compound	symmetry	case	functional	defect formation enthalpy ΔHf [eV]
ZnAu3La4	Pmm2	neutral missing zinc atom (v_Zn), Zn-rich	ML-r²SCAN	0.90
MoLa15O16Se4S8	Pmm2	neutral missing oxygen atom (v_O), O-rich	ML-r²SCAN	5.20
CrInS4	P21/c	neutral missing indium atom (v_In), In-rich	ML-r²SCAN	2.93
CaTi2VN4	P2/c	neutral N vacancy, N-rich	ML-r²SCAN	2.54
AlPmO3	R-3c	neutral missing oxygen atom (v_O), O-rich	ML-r2SCAN+rVV10	6.98
Ru4Bi3NdO14	R-3m	neutral missing oxygen atom (v_O), O-rich	ML-r²SCAN	2.93
Ga2Pd6La3	Im-3m	neutral missing palladium atom (v_Pd), Pd-rich	ML-r²SCAN	1.71
painite (CaAl9ZrO18B)	-	neutral missing boron atom (v_B), B-rich	ML-r²SCAN	10.24
ZnV2O6	I4/m	neutral O vacancy, O-rich	ML-r2SCAN+U	2.76
B2O3	P32	neutral missing oxygen atom (v_O), O-rich	ML-r²SCAN	6.21
V3NbU3N7	Cm	neutral missing uranium atom (Va_U), U-rich	ML-r²SCAN	2.87
Ag6GeO8Se	I41/amd	neutral missing silver atom (v_Ag), Ag-rich	ML-r²SCAN	0.71
RuCaGdSrO6	Pc	neutral missing oxygen atom (v_O), O-rich	ML-r²SCAN	4.11
Fe3LaSi2	P6/mmm	neutral missing iron atom (v_Fe), Fe-rich	ML-r²SCAN	1.20
In4Cr7Zn2Sc2N5	P63/mmc	neutral missing nitrogen atom (v_N), N-rich	ML-r²SCAN	2.83
Bi2Sr6Se3	C2/m	neutral missing bismuth atom (v_Bi), Bi-rich	ML-r2SCAN+rVV10	2.48
AsVO4	I41/a	neutral missing oxygen atom (Va_O), O-rich	ML-r²SCAN	2.62
Ni4Cs4Si2S5	R-3m	neutral missing sulfur atom (v_S), S-rich	ML-r²SCAN	3.67
BaCdCu2Te2Se2	C2	neutral missing selenium atom (v_Se), Se-rich	ML-r2SCAN+rVV10	1.32
OsNaCsO4	I-4	neutral missing oxygen atom (v_O), O-rich	ML-r²SCAN	2.63
Ir5Au2	C2/c	neutral Au vacancy, Au-rich	ML-r²SCAN	0.66
FeOsAl4	I41/amd	neutral Os vacancy, Os-rich	ML-r²SCAN	3.53
ordered Sn0.1Si0.9O2	I-4	neutral missing oxygen atom (v_O), O-rich	ML-r²SCAN	3.73
ZrLi2K2Te4	C222	neutral missing lithium atom (v_Li), Li-rich	ML-r2SCAN+rVV10	2.61
CuCd2GaSe4	Pmn21	neutral Cu vacancy, Cu-rich	ML-r²SCAN	0.48
CuLa2Te4	R-3m	neutral missing lanthanum atom (v_La), La-rich	ML-r2SCAN+rVV10	6.35
HfCdCu2S4	I-4	neutral missing cadmium atom (v_Cd), Cd-rich	ML-r2SCAN+rVV10	2.38
In6Zn2Y4Ce	P4132	neutral missing zinc atom (v_Zn), Zn-rich	ML-r²SCAN	1.10
Os2Sr3O7	I4/mmm	neutral missing strontium atom (v_Sr), Sr-rich	ML-r²SCAN	4.52
Hf3Pd2GeInSn2	P3m1	neutral missing germanium atom (v_Ge), Ge-rich	ML-r²SCAN	2.64
ZnCd2MgTe4	I-4	neutral missing tellurium atom (v_Te), Te-rich	ML-r²SCAN	3.04
ReCaN4	Pbam	neutral missing calcium atom (v_Ca), Ca-rich	ML-r²SCAN	5.28